Estimated by a model fitted to DFT

Calculations on the complex formed by a tin-on-aluminum substitution and a fluorine interstitial in α-alumina in R-3c, #167 with ML-estimated HSE yield a pair binding energy for (Sn_Al–F_i)^{2+} formed from Sn_Al^{+} + F_i^{+} (energy released on pairing) of -0.3 eV.

Calculations on Zn on Hf's site next to Zr on Hf's site in HfZrO4 in Pc (an ordered alloy) with ML-HSE yield a pair binding energy for (Zn_Hf–Zr_Hf)^{+} formed from Zn_Hf^{+} + Zr_Hf^{0} (energy released on pairing) of 0.23 eV.

With ML-predicted HSE, we obtain for the complex formed by a beryllium-on-germanium substitution and an yttrium-on-germanium substitution in rutile germanium dioxide in P4_2/mnm, #136 (remark: shallow levels aren't counted) an acceptor ionization energy (0/-) of 0.99 eV.

Calculations on the complex formed by a cobalt interstitial and a hydrogen interstitial in diamond-cubic germanium with ML-predicted HSE yield a pair binding energy for neutral pair from neutral constituents (energy released on pairing) of 1.5 eV.

With ML-estimated HSE, we obtain for C on Si's site next to interstitial Li in beta-Si3N4 in P63/m (remark: shallow levels aren't counted) a donor ionization energy (+/0) of 2.82 eV.

With ML-HSE, we obtain for the complex formed by a missing hafnium atom and an oxygen self-interstitial in m-hafnium oxide a pair binding energy for (v_Hf–O_i)^{0} formed from v_Hf^{0} + O_i^{0} (energy released on pairing) of 1.94 eV.

With estimated HSE, we obtain for the complex formed by a monovacancy and a sodium interstitial in diamond cubic silicon a pair binding energy for neutral pair from neutral constituents (energy released on pairing) of 1.45 eV.

With ML-predicted HSE, we obtain for the complex formed by a carbon-on-nitrogen substitution and a tantalum-on-boron substitution in h-boron nitride in P6_3/mmc, #194 a pair binding energy for neutral pair from neutral constituents (energy released on pairing) of 2.75 eV.

Calculations on interstitial zirconium (Zr_i) diffusion in bixbyite scandium oxide in Ia-3, #206 (charge state +2) with estimated r²SCAN yield a migration barrier of 2.2 eV.

With surrogate HSE, we obtain for In on Mg's site next to Ti on Mg's site in MgO in Fm-3m a pair binding energy for (In_Mg–Ti_Mg)^{2+} formed from In_Mg^{+} + Ti_Mg^{+} (energy released on pairing) of -0.4 eV.

With ML-estimated r²SCAN, we obtain for diffusion of the Ta_C-v_C complex in 4H-silicon carbide in P6_3mc, #186 (charge state -1) a migration barrier of 4.6 eV.

With ML-predicted HSE, we obtain for the complex formed by a phosphorus-on-arsenic substitution and a titanium-on-aluminum substitution in B3 aluminum arsenide (remark: shallow levels aren't counted) a charge-state transition level (+/0) referenced to the VBM of 0.93 eV.

With ML-HSE, we obtain for the complex formed by an arsenic-on-aluminum substitution and a nitrogen self-interstitial in 2H-aluminum nitride (remark: shallow levels aren't counted) a charge-state transition level (-/3-) referenced to the VBM of 5.18 eV.

With ML-HSE, we obtain for the complex formed by a missing oxygen atom and a chromium interstitial in ceria (CeO2) a pair binding energy for (v_O–Cr_i)^{4+} formed from v_O^{2+} + Cr_i^{2+} (energy released on pairing) of 0.03 eV.

Calculations on the complex formed by a magnesium-on-strontium substitution and a nitrogen-on-oxygen substitution in antiferrodistortive strontium titanate with surrogate HSE yield a pair binding energy for Fermi level at the host's own trapped hole's level (energy released on pairing) of 0.84 eV.

With ML-r²SCAN, we obtain for interstitial helium (He_i) diffusion in zinc-blende cadmium telluride in F-43m, #216 (charge state 0) a migration barrier of 0.55 eV.